ML-r2SCAN with HSE06 band edges predicts that substitutional Ni on the Ca site (NiCa) in aeschynite-type CaNb2O6 (remark: further charges may be stable) has a (1+/0) defect level above the top of the valence band of 1.4 eV.

ML-r2SCAN+rVV10 with HSE06 band edges predicts that the orthorhombic ScAlN2 (010) [wurtzite (10-10)]/tetragonal Cu2ZnSiTe4 (001) interface has a VBO (ScAlN2 − Cu2ZnSiTe4) of -1.3 eV.

ML-HSE06 + spin-orbit coupling predicts that the GaAs/Si heterojunction on a (001) In0.5Al0.5As substrate (remark: this method failed a lab check) has a CBO (Si − GaAs) of -0.4 eV.

an ML model of a dielectric-dependent hybrid + spin-orbit coupling predicts that the β-Ga1.75Al0.25O3/β-Al0.75In0.5Ga0.75O3 heterojunction on a (−201) β-Al0.25Ga1.75O3 substrate (remark: this method failed a lab check) has a CBO (β-Al0.75In0.5Ga0.75O3 − β-Al0.25Ga1.75O3) of 0.0 eV.

ML-r2SCANh predicts that CdZnSiTe2Se2 (C2) has an ε(0) of 10.

ML-r2SCAN with HSE06 band edges gives substitutional Sb on the Mg site (SbMg) in MgGaZrN3 (R3m) (at the allowed chemical potentials that minimize its formation energy) (remark: further charges may be stable) a defect formation energy at mid-gap of 1.4 eV.

ML-r2SCAN with HSE06 band edges gives a W5Si3 contact to c-BN (001) (remark: this method failed a lab check) an n-SBH of 3.0 eV.

ML-r2SCAN, quasi-harmonic to first order gives Hf3MgAg3Sb4P2 (C2/c) an αV/3 at 300 K (r2SCAN) of 14 ppm/K.

an ML model of a dielectric-dependent hybrid + spin-orbit coupling gives KNb0.25Sb0.75O3/CaZrO3 on YInO3(001) (remark: this method failed a lab check) a VBO (KNb0.25Sb0.75O3 − CaZrO3) of -0.1 eV.

ML-DFT (r2SCAN) predicts that Sc7Zn7Sn2(10-14) (R-3) has a γ_surf of 1.4 J/m^2.

ML-DFT (r2SCAN) predicts that Mg4Zn3Ga2Ge (Pmm2) has an incompressibility of 60 GPa.

ML-r2SCAN+rVV10 gives Na2CaNpTe4 (P2/m) a predicted band gap of 0.7 eV.

ML-DFT (r2SCAN) gives Cu15ZnAl4 (P4/mmm) a ħω_p of 8.2 eV.

ML-DFT (r2SCAN) gives La15Zn8Ag4Pd3 (P4/nmm) an incompressibility of 52 GPa.

ML-r2SCAN+rVV10 gives Ag (111)/monolayer WSe2 a rigid work of separation of 0.6 J/m^2.

ML-DFT (r2SCAN) predicts that Ca16Zn16OTe31 (I4mm) has a shear modulus of elasticity of 20 GPa.